All values below are estimates from a machine-learned model of what the named method would give, not calculations or measurements. Some random noise has been added.

Checked the ML-predicted r2SCAN work of separation (relaxed, with the impurity staying on whichever surface gives the lower energy) for TiN(001) deposited over 0.12 ML of O on ζ-Fe2N-type Mo2C(111) (remark: not checked against measurements) and got 1.6 J/m².
Applied to the complex formed when an extra Nb atom between lattice sites joins a monovacancy with four Te substituted in its first shell in germanium (remark: all defects neutral), ML-predicted HSE06 gives the interstitial trapping energy as 1.2 eV.
Note on Cu(111) on MoSi-ended Mo3Si(001) (A15 structure) with H at 10.5 atoms per nm² between them (remark: not checked against measurements): work of separation with ML-predicted r2SCAN is 1.67 J/m2.
Evaluating the neutral-pair binding energy (positive when the pair is more stable than its separate neutral parts) for the nearest-neighbour pair of the Ba_Ga substitutional defect and a vacancy left by a missing O atom in Ga2O3 with ML-predicted HSE06 gives 4.7 eV.
We consider a pair of adjacent defects in BAs comprising one Te atom in place of a host As atom and Ga substituting for B (remark: all defects neutral), for which the ML-predicted HSE06 pairwise binding energy is 0.6 eV.
Property: incremental binding energy (separate cluster and interstitial minus the combined complex, all neutral); system: the complex formed when a single Pt interstitial joins a single Be2V defect in Ge; ML-predicted HSE06 value: about 3.8 eV.
Within the ML-predicted HSE06 approximation, the interstitial-to-cluster binding energy for the Ru_i defect held at a cluster of three Sn substituted next to a vacancy in Si (Fd-3m) (remark: all defects neutral) takes the value 2.3 eV.
ML-predicted HSE06 puts the interstitial trapping energy (energy before capture minus energy after, neutral charge states throughout) for Pd at an interstitial site attached to the vacancy-centred Sn2V cluster in silicon at about 2.75 eV.
In ML-predicted r2SCAN, the interface segregation energy associated with the Lu5Si3 (relaxed from COD 7222809)/Ge(001) heterointerface hosting Ga occupying one Ge site (remark: an idealized interface) is -0.8 eV.
ML-predicted HSE06 predicts the pairing energy (isolated neutral defects minus neutral pair, positive if bound) for Se occupying one Si site and interstitial Co in adjacent positions in the silicon lattice to be 0.9 eV.
For Ge occupying one Si site placed at the NbRh3-on-Si(001) interface (remark: an idealized interface), the segregation energy (minimum dopant energy over interface sites minus its energy within the semiconductor) at the ML-predicted r2SCAN level of theory is about 0.2 eV.
